Surrogate-model predictions

ML-predicted r2SCAN+rVV10 predicts that the pentatungsten trisilicide (101)–lead(111) interface (remark: this method has passed no lab check, and failed one on pairs that react) has a work of separation of 1.82 J/m^2.
ML-predicted r2SCAN+rVV10 predicts that cadmium(0001) (P63/mmc) on a lithium sulfide (111) (Fm-3m) substrate (remark: this method failed a lab check: work of separation) has a work of separation of 0.39 J/m^2.
ML-predicted r2SCAN+rVV10 predicts that niobium nitride (10-12) (P-6m2) on a copper dialuminide (110) (I4/mcm) substrate has a work of separation of 3.25 J/m^2.
ML-predicted r2SCAN+rVV10 predicts that platinum manganese (101) (P4/mmm) on a SrCaGe(001) (Pnma) substrate (remark: this method failed a lab check: work of separation) has a work of separation of 1.84 J/m^2.
ML-predicted r2SCAN+rVV10 gives Pbcn FeAl3Si2(001) on Pm-3m HoMg(100) a work of separation of 3.12 J/m^2.
ML-predicted r2SCAN+rVV10 gives technetium(10-11) (P63/mmc) on a molybdenum dioxide (010) (P21/c) substrate a work of separation of 3.17 J/m^2.
ML-predicted r2SCAN+rVV10 gives tantalum nitride (100) (Fm-3m) on a tantalum hemicarbide (0001) (P-3m1) substrate a work of separation of 3.88 J/m^2.
ML-predicted r2SCAN+rVV10 predicts that hafnium oxide (100) (Pca21) on a NiSi3P4(102) (I-42m) substrate has a work of separation of 1.03 J/m^2.
ML-predicted r2SCAN+rVV10 predicts that Pm-3m Cu3Au(100) on P4/mmm MnPd(001) has a work of separation of 3.16 J/m^2.
ML-predicted r2SCAN+rVV10 predicts that lanthanum monoselenide (100) (Fm-3m) on a silica(001) (I-42d) substrate (remark: this method failed a lab check: work of separation) has a work of separation of 1.83 J/m^2.
ML-predicted r2SCAN+rVV10 predicts that P63/mmc BaAgP(0001) on P63mc MgTe(10-10) has a work of separation of 0.96 J/m^2.
ML-predicted r2SCAN+rVV10 gives zinc orthostannate (001) (Imma) [spinel (100)] on a magnesium hydride (110) (P42/mnm) substrate a work of separation of 1.51 J/m^2.